These calculated values have been blurred a little, so none is exact

m-hafnium dioxide, tantalum–carbon complex (Ta(Hf)–C(O)) | approximate HSE06 hybrid DFT | pair binding energy (C(O)^{3+} + Ta(Hf)^{+} -> (C(O)-Ta(Hf))^{4+}, energy released on pairing): -0.4 eV